# Surrogate-model predictions for materials that may not exist (not first-principles results)

When the (0001) surface of BiTe [P-3m1] is calculated with an ML model of the study of adsorption in HSE06 (starting from r²SCAN+rVV10's structures), the adsorption energy of O by HSE06 is 2.25 eV. When CaCoSbAsRu [No. 166] is calculated with ML-DFT-r2SCAN, the plasma frequency is 3.20 eV. When Ag2CdSi2P4 [No. 150] is calculated with ML-r²SCAN+rVV10, the mean electron effective mass is 0.30 m_e. We ran ML-PBEsol + spin-orbit coupling on Y4AsTe3 [Cmmm] and found that its phonon-limited resistivity at 300 K is 37.3 μΩ cm. When Sr4BiSbO [No. 107] is calculated with ML-r²SCAN+rVV10 (remark: without LO-TO splitting), the highest zone-center phonon frequency is 289 cm-1. When Sc5Ir4Sn [No. 123] is calculated with ML-DFT-r2SCAN, the formation energy is -1.01 eV/atom. We ran ML-r²SCAN+rVV10 with HSE06 band edges on Cu_Hg in Ca2HgSe3 [No. 9] (in the growth regime where the defect forms most readily) (remark: further charges may be stable) and found that its formation energy with Fermi level in mid gap is 0.58 eV. When the interface of KSbO3 with AgTaO3 grown on SrTiO3(001) is calculated with an ML model of a dielectric-dependent hybrid + spin-orbit coupling (remark: this method failed a lab check), the hole barrier from the first layer into the second is -0.99 eV.